We used a machine-learned model to estimate what the named method would give for every value below; these are not calculations or measurements. Some random noise has been added.

The ML-predicted HSE value of the attachment energy (one extra neutral interstitial joining a neutral cluster, positive if bound) for a vacant site bordered by one In in substitutional positions in diamond-cubic Ge with Ru at an interstitial site attached is 2.75 eV.
System: the Cu(111)/B-terminated ReB2(0001) (rhenium diboride structure) boundary decorated with Ti at a coverage of 0.44 ML (remark: not checked against measurements); functional: ML-predicted r²SCAN; relaxed work of separation (cost per unit area of detaching the film, with the impurity on the more favourable face): about 2.9 J m-2.
For the Pt–Cu complex (Ptᵢ–Cuᵢ) in zinc telluride, the ML-predicted HSE binding energy (positive if they attract) (between neutral defects) is 0.8 eV.
The short answer is that the ML-predicted HSE E_bind (neutral defects, positive = bound) for a complex of a La atom occupying an Al lattice site and a Bi atom occupying an As lattice site in zinc-blende AlAs is 0.18 eV.
For a complex of Sc in an interstitial position and W in an interstitial position in zinc blende SiGe (long-range-ordered alloy), ML-predicted HSE gives the Eb for neutral defects (isolated defects minus complex) as about 0.7 eV.
Our ML-predicted r²SCAN estimate of the relaxed separation work for the Mo(110)/La2SiO5(100) (X1 oxyorthosilicate structure) junction incorporating a sheet density of 1.2e15 Cl atoms per cm² (remark: not checked against measurements) is 0.4 J m-2.
Note that the ML-predicted HSE total complex binding energy (summed formation energies of the neutral constituents minus that of the neutral cluster) for a vacant site bordered by three Mg and one As in substitutional positions in elemental silicon-I is 6.3 eV.
Property: binding energy (positive if they attract) (between neutral defects); system: a substitutional vanadium impurity at the Hf site complexed with a substitutional Ta impurity at the Si site in HfSiO4 (I41/amd); ML-predicted HSE value: 1.29 eV.
For the Pt(001)/LiTaO3(10-10) (lithium niobate structure) interface after the addition of N at an areal density of 8.5 nm^-2 (remark: not checked against measurements), ML-predicted r²SCAN gives the relaxed separation work as 0.14 J m-2.
The ML-predicted r2SCAN+rVV10 prediction for the relaxed interfacial work of separation of a film of Pb(001) on Sn-terminated Zr2SnC(0001) (211 MAX structure) with 5.1 atoms of F per square nanometre at the interface (remark: this method has passed no lab check, and failed one on pairs that react) is 1.0 J m-2.
The ML-predicted HSE E_bind (isolated defects minus complex) for neutral defects for a Ca_Ge-W_Ge pair in diamond-cubic Ge (Fd3̄m, #227) is 1.8 eV.
The ML-predicted r2SCAN+rVV10 result for the relaxed separation work of NbB(010) (CrB structure) covered first with 7.2 N atoms per square nanometre and then with TiN(001) (remark: this method has passed no lab check, and failed one on pairs that react) is 1.0 J m-2.
ML-predicted HSE predicts the binding energy (positive if they attract) (between neutral defects) for a pair made of substitutional Ge and a Cr interstitial in diamond cubic silicon to be -0.19 eV.
[ML-predicted HSE] The E_bind (isolated defects minus complex) for neutral defects for a vacancy of O next to interstitial F in anatase TiO2 (I41/amd) is 5.80 eV.
This section concerns the Pd(Ge)–Ta(i) center in Ge, whose pair binding energy (neutral defects, positive if bound) in ML-predicted HSE is about 1.81 eV.
